Surrogate-model predictions

Pm(0001)/NiSi(111) | estimated r2SCAN+rVV10 | interfacial work of separation: 3.5 J/m^2
WN(10-10)/SrHfO3(001) | estimated r2SCAN+rVV10 (remark: this method failed a lab check: work of separation) | interfacial work of separation: 1.4 J/m^2
R-3m KSmS2(10-14) on Immm Sr2PdO3(001) | estimated r2SCAN+rVV10 | interfacial work of separation: 0.8 J/m^2
P6/mmm VB2(10-11) on P42/mnm GeO2(100) | estimated r2SCAN+rVV10 (remark: this method failed a lab check: work of separation) | interfacial work of separation: 1.2 J/m^2
VRh3(100)/Cs(110) | estimated r2SCAN+rVV10 | interfacial work of separation: 1.1 J/m^2
AgMg(110) on RhSi(001) (FeSi structure) | estimated r2SCAN+rVV10 (remark: this method has passed no lab check, and failed one on pairs that react) | interfacial work of separation: 2.4 J/m^2
Bi(0001) on ScN(001) (rock salt structure) | estimated r2SCAN+rVV10 (remark: this method failed its lab check) | interfacial work of separation: 0.5 J/m^2
Pm-3m LiTl(110) on P63/mmc AlTi4N3(0001) | estimated r2SCAN+rVV10 | interfacial work of separation: 2.6 J/m^2
Pm-3m ZrIr3(100) on Fm-3m CaTe(100) | estimated r2SCAN+rVV10 (remark: this method failed a lab check: work of separation) | interfacial work of separation: 2 J/m^2
HfRu(111)/WSi2(110) | estimated r2SCAN+rVV10 | interfacial work of separation: 5 J/m^2
GeF2(011)/YPtSb(110) | estimated r2SCAN+rVV10 | interfacial work of separation: 1.1 J/m^2
Pd7Se4(110)/CuInS2(101) | estimated r2SCAN+rVV10 (remark: this method failed a lab check: work of separation) | interfacial work of separation: 1.4 J/m^2
YSi(001)/ZrTe2(0001) | estimated r2SCAN+rVV10 | interfacial work of separation: 0.9 J/m^2
Ti3AlC(100)/RuO2(100) | estimated r2SCAN+rVV10 | interfacial work of separation: 5.4 J/m^2
AlB2(10-12)/B6P(10-11) | estimated r2SCAN+rVV10 (remark: this method failed a lab check: work of separation) | interfacial work of separation: 2.7 J/m^2
In(110)/Rb2S3(010) | estimated r2SCAN+rVV10 (remark: this method failed a lab check: work of separation) | interfacial work of separation: 0.5 J/m^2
P6/mmm LaCu2(0001) on Cmcm CrB(010) | estimated r2SCAN+rVV10 | interfacial work of separation: 3.8 J/m^2
Pb(100)/RbHoS2(0001) | estimated r2SCAN+rVV10 (remark: this method failed a lab check: work of separation) | interfacial work of separation: 0.2 J/m^2
CaMoO4(112)/TeO2(110) | estimated r2SCAN+rVV10 | interfacial work of separation: 0.7 J/m^2
Fd-3m ZrMo2(110) on P213 CoSi(110) | estimated r2SCAN+rVV10 | interfacial work of separation: 4.6 J/m^2
SmRh(110)/KDyS2(10-14) | estimated r2SCAN+rVV10 (remark: this method failed a lab check: work of separation) | interfacial work of separation: 1.2 J/m^2
P63/mmc Ti2AlC(0001) on Pnma La2TiO5(100) | estimated r2SCAN+rVV10 (remark: this method failed a lab check: work of separation) | interfacial work of separation: 2.5 J/m^2
TiSi2(021) (Cmcm)/SrPd2(110) | estimated r2SCAN+rVV10 | interfacial work of separation: 3.2 J/m^2
La3TaO7(001)/MgSc2S4(110) | estimated r2SCAN+rVV10 | interfacial work of separation: 1.1 J/m^2